RuZr4C5 (I4/mmm) was studied in ML-PBEsol + spin-orbit coupling, where its room-temperature resistivity equals 31 micro-ohm cm.
Within ML-r2SCAN meta-GGA, tetragonal TiTa3Ni12 (P4/mmm) is found to have a B_0 of 236 GPa.
Interstitial Sb (Sb_i) diffusion in hexagonal In2Sb2S3 (P6_3/mmc) (path: the easiest) was studied in ML-r²SCAN+rVV10 on a learned potential's paths, where its migration energy equals 0.5 eV.
tetragonal Ni2BMoPt (P-4m2) was studied in ML-DFT (PBEsol), where its B_0 equals 271 GPa.
glassy W42Ti58 (2.627 g/cc) was studied in ML-r2SCAN meta-GGA (remark: a learned potential made the glass), where its zero-frequency dielectric constant equals 18.
tetragonal Sc5Ag4Cd (P4/mmm) was studied in ML-r2SCAN meta-GGA, where its shear modulus of elasticity equals 35 GPa.
Interstitial Ag in Cd4Se3S (Pmn21) was studied in an ML model of the study of a defect (r²SCAN, against HSE06's band edges) (remark: further charges may be stable), where its defect formation energy at mid-gap under the most favorable growth conditions equals 0.6 eV.
Os(0001) on B-ended ScB2(11−21) (aluminium diboride structure) was studied in ML-r²SCAN+rVV10 (remark: this method failed a lab check), where its work of separation (WoS) equals 5.0 J m-2.
Within ML-r²SCAN+rVV10 with HSE06 band edges, In incorporated on the Sn sublattice in orthorhombic ordered SnSe0.5S0.5 (Pmc2_1) (remark: further charges may be stable) is found to have an ε(0/-1) − E_v of 0.3 eV.
glassy Ni43Fe23Co23B11 was studied in ML-r2SCAN meta-GGA (remark: a learned potential made the glass), where its formation energy relative to the pure elements equals 0.0 eV atom⁻¹.
The (10-10) surface of KPbSb (P63mc) was studied in ML-r2SCAN meta-GGA, where its ionization energy equals 3.1 eV.
Within ML-r²SCAN+rVV10, triclinic Li2BiSbTe4 (P-1) is found to have an E_f of -0.5 eV atom⁻¹.